Machine-learning estimates, not calculations

With surrogate r²SCAN+rVV10, we obtain for Pnma Ni3B(010) on C2/c Pd5B2(201) a work of separation (WoS) of 4.32 J m⁻².
Calculations on the cubic SrTl(110)/monoclinic CoGe(110) interface with surrogate r²SCAN+rVV10 yield a work of separation (WoS) of 1.95 J m⁻².